SiScON glass (35.6 at.% Si, 1.9 at.% Sc, 39.4 at.% O and 23.1 at.% N) by ML-r2SCAN (remark: a learned potential made the glass) → estimated E_g including tail states 3.23 eV
silicon magnesium titanium oxide glass (Si0.64Mg0.31Ti0.05O1.69) by ML-r2SCAN (remark: a learned potential made the glass) → estimated E_g including tail states 3.33 eV
SiYScON glass (18.7 at.% Si, 13.8 at.% Y, 4.9 at.% Sc, 57 at.% O and 5.6 at.% N) by ML-HSE06 (remark: a learned potential made the glass) → estimated E_g including tail states 4.96 eV
Se-Si-S glass (27 at.% Si and 10 at.% S, balance Se) by ML-r²SCAN+D3 (remark: a learned potential made the glass) → estimated electronic band gap ignoring tail states 2.38 eV
silicon lanthanum strontium tantalum oxide glass (Si0.64La0.15Sr0.12Ta0.09O1.85) by ML-r2SCAN (remark: a learned potential made the glass) → estimated E_g including tail states 4.28 eV
Te-Sb-Ge-Si glass (30 at.% Sb, 19 at.% Ge and 5 at.% Si, balance Te) by ML-r²SCAN+D3 (remark: a learned potential made the glass) → estimated electronic band gap ignoring tail states 1.00 eV
Se-Ge-Te-Ta glass (26 at.% Ge, 21 at.% Te and 11 at.% Ta, balance Se) by ML-HSE06 (remark: a learned potential made the glass) → estimated electronic band gap ignoring tail states 1.74 eV
Se-Ge-As glass (33 at.% Ge and 13 at.% As, balance Se) by ML-r²SCAN+D3 (remark: a learned potential made the glass) → estimated electronic band gap ignoring tail states 1.54 eV